Machine-learning estimates, not calculations

[ML-r2SCAN] MgO [Fm-3m], vacancy-mediated La diffusion, rock-salt, on Mg's site, paired with a vacancy of Mg, charge -1: long-range migration barrier = 2.99 eV